Task: estimate the ML-r2SCAN+rVV10 result for orthorhombic MgB₄(001) on an orthorhombic Sb₂Se₃(100) substrate.
Answer: interface dipole Δ -0.3 eV

Task: estimate the ML-r2SCAN+rVV10 result for cubic YN(100) on a rhombohedral Sb₂Te₃(0001) substrate.
Answer: interface dipole Δ -0.8 eV

Q: What does ML-r2SCAN+rVV10 give for Fm-3m Ba2MgWO6(111) on C2/m Al2O3(100)?
A: The interface dipole Δ is -2.2 eV.

Q: What does ML-r2SCAN+rVV10 give for ilmenite-type CaSnO₃(0001) on a ScOF(001) (P4/nmm) substrate, fit 2?
A: The interface dipole Δ is -0.7 eV.

Q: What does ML-r2SCAN+rVV10 give for cubic CdS(110) on a monoclinic La₂SiO₅(010) substrate, fit 4?
A: The interface dipole Δ is 1.0 eV.

Q: What does ML-r2SCAN+rVV10 give for B1 MgO(100) on a tetragonal AlInP₂(100) [zincblende (110)] substrate, fit 2?
A: The interface dipole Δ is -1.9 eV.

Task: estimate the ML-r2SCAN+rVV10 result for Fd-3m ZrW2(111) on P-4m2 Ga2AsP(100) [zincblende (110)].
Answer: interface dipole Δ 0.1 eV

Q: What does ML-r2SCAN+rVV10 give for cubic SrF₂(110) on a cubic GaP(110) substrate?
A: The interface dipole Δ is -2.6 eV.

Task: estimate the ML-r2SCAN+rVV10 result for orthorhombic CaSc₂O₄(001) on a tetragonal MgSiAs₂(001) substrate.
Answer: interface dipole Δ -1.6 eV

Q: What does ML-r2SCAN+rVV10 give for rhombohedral Ti₅Al₂C₃(0001) on a hexagonal AlN(10-10) substrate?
A: The interface dipole Δ is 1.3 eV.

Task: estimate the ML-r2SCAN+rVV10 result for tetragonal GeO₂(100) on a cubic ZnGa₂O₄(100) substrate.
Answer: interface dipole Δ 0.4 eV

Q: What does ML-r2SCAN+rVV10 give for rhombohedral Bi(01-12) on an α-SeO₂(100) substrate?
A: The interface dipole Δ is -1.1 eV.

Q: What does ML-r2SCAN+rVV10 give for orthorhombic LaGaO₃(110) on a tetragonal Cu₂ZnSnSe₄(001) substrate, fit 2?
A: The interface dipole Δ is -1.1 eV.

Task: estimate the ML-r2SCAN+rVV10 result for cubic HfO₂(111) on a cubic SrF₂(111) substrate.
Answer: interface dipole Δ 1.1 eV

Q: What does ML-r2SCAN+rVV10 give for rhombohedral MgTiO₃(10-14) on a tetragonal CuGaS₂(110) substrate?
A: The interface dipole Δ is -0.8 eV.

Q: What does ML-r2SCAN+rVV10 give for cubic Si(111) on a tetragonal TlInSe₂(100) substrate, fit 2?
A: The interface dipole Δ is -0.1 eV.

Q: What does ML-r2SCAN+rVV10 give for orthorhombic Sb₂Se₃(101) on an orthorhombic LaGaO₃(100) substrate?
A: The interface dipole Δ is 0.6 eV.

Q: What does ML-r2SCAN+rVV10 give for hexagonal Be(0001) on an orthorhombic Sb₂Se₃(101) substrate?
A: The interface dipole Δ is 0.4 eV.

Task: estimate the ML-r2SCAN+rVV10 result for I4/mmm In(110) on R-3m RbLaS2(10-14).
Answer: interface dipole Δ 1.3 eV

Q: What does ML-r2SCAN+rVV10 give for orthorhombic AlGaN₂(100) [wurtzite (11-20)] on a trigonal GaPO₄(10-12) substrate?
A: The interface dipole Δ is -1.6 eV.

Q: What does ML-r2SCAN+rVV10 give for tetragonal VNi₃(001) on a hexagonal MoTe₂(0001) substrate?
A: The interface dipole Δ is 0.5 eV.

Q: What does ML-r2SCAN+rVV10 give for orthorhombic K₂PtS₂(013) on an α-Li₂O(111) substrate?
A: The interface dipole Δ is 0.3 eV.

Q: What does ML-r2SCAN+rVV10 give for tetragonal NbPd₃(001) on a cubic ZnSe₂(100) substrate?
A: The interface dipole Δ is -0.2 eV.

Q: What does ML-r2SCAN+rVV10 give for P63/mmc Be(0001) on P-4m2 InAlP2(100) [zincblende (110)], fit 2?
A: The interface dipole Δ is 1.0 eV.